According to ML-r²SCAN, Fe4BeSi2B [I4/mcm] has a DOS at EF of 0.432 per eV per atom.

At the ML-r²SCAN+rVV10 level, La2U2TeSe [P4mm] shows a DOS at EF of 0.67 per eV per atom.

At the ML-r²SCAN level, MnCo3Al2 [P4/mmm] shows a DOS at EF of 0.367 per eV per atom.

According to ML-r²SCAN, La6Au5Ge [Cmmm] has a DOS at EF of 0.73 per eV per atom.

According to ML-r²SCAN, W2RhIr [Pmm2] has a DOS at EF of 0.583 per eV per atom.

According to ML-r²SCAN+rVV10, Bi3GaTe6 [P-3m1] has a DOS at EF of 0.104 per eV per atom.

At the ML-r²SCAN level, Li2SrSn [Fm-3m] shows a DOS at EF of 0.0507 per eV per atom.

According to ML-r²SCAN, Ba4RhIr [C2/c] has a DOS at EF of 0.487 per eV per atom.